# Predictions of a model fitted to DFT for materials that may not exist (not calculations)

Calculations on La$_2$AuSi$_2$ in C2/m with ML-r²SCAN yield a figure of merit ρ$_{0λ}$ of 41.8 ×10⁻¹⁶ Ω m².
Calculations on Zn$_2$Ni$_{14}$Ag$_6$Rh$_7$ in Pm with ML-r²SCAN yield a figure of merit ρ$_{0λ}$ of 11.9 ×10⁻¹⁶ Ω m².
With ML-r²SCAN, we obtain for Sn$_4$RhPd$_3$ in Pmm2 a figure of merit ρ$_{0λ}$ of 15.7 ×10⁻¹⁶ Ω m².
Calculations on PdPt$_2$ in Cmcm with ML-r²SCAN yield a figure of merit ρ$_{0λ}$ of 5.86 ×10⁻¹⁶ Ω m².
Calculations on HfSnSi in Pnma with ML-r²SCAN yield a figure of merit ρ$_{0λ}$ of 28.3 ×10⁻¹⁶ Ω m².
Calculations on Zr$_4$WRh in I$\bar{4}$2m with ML-r²SCAN yield a figure of merit ρ$_{0λ}$ of 16.6 ×10⁻¹⁶ Ω m².
Calculations on Nb$_2$PdPt in Amm2 with ML-r²SCAN yield a figure of merit ρ$_{0λ}$ of 9.2 ×10⁻¹⁶ Ω m².
Calculations on Zr$_4$Mn$_3$Ir in P2/m with ML-r²SCAN yield a figure of merit ρ$_{0λ}$ of 21.1 ×10⁻¹⁶ Ω m².
Calculations on Hf2TiZr2Ir2Rh4 in Pma2 with ML-r²SCAN yield a figure of merit ρ$_{0λ}$ of 16.7 ×10⁻¹⁶ Ω m².
Calculations on MgZr$_2$Rh in P4mm with ML-r²SCAN yield a figure of merit ρ$_{0λ}$ of 19.2 ×10⁻¹⁶ Ω m².
With ML-r²SCAN, we obtain for Nd$_2$Mn in I4/mcm a figure of merit ρ$_{0λ}$ of 25.1 ×10⁻¹⁶ Ω m².
Calculations on As$_4$N$_5$ in I4/m with ML-r²SCAN yield a figure of merit ρ$_{0λ}$ of 27.4 ×10⁻¹⁶ Ω m².